Learned estimates of DFT results for real and hypothetical materials (not first-principles results).

[ML-r2SCAN meta-GGA] tetragonal Ca2YErAs2O2(113) slab in No. 129 (remark: 4f levels left out): estimated surface gap = 0.45 eV
[ML-r2SCAN meta-GGA] monoclinic CuTi2O2(AsO4)2(001) slab in No. 14: estimated surface gap = 1.32 eV
[ML-r2SCAN meta-GGA] CdSO4·H2O in P21/c, (10-2) surface: estimated surface gap = 3.99 eV
[ML-r2SCAN meta-GGA] monoclinic zinc diselenite (ZnSe2O5) in No. 14, (010) facet: estimated surface gap = 3.84 eV
[ML-r2SCAN meta-GGA] orthorhombic Ra4RhTaO8(021) slab in No. 65: estimated surface gap = 0.29 eV
[ML-r2SCAN meta-GGA] CaHfO3 in Pnma, (100) surface: estimated surface gap = 4.48 eV
[ML-r2SCAN+rVV10] triclinic CuY6O8(MoO4)2(01-1) slab in No. 2: estimated surface gap = 1.23 eV
[ML-r2SCAN+rVV10] Hg8Cd3FeTe12 in P1, (1-11) surface: estimated surface gap = 0.07 eV